crystal, space group, functional, G-modulus [GPa]
BaPd4In2Sn, F-43m, ML-r2SCAN, 18.6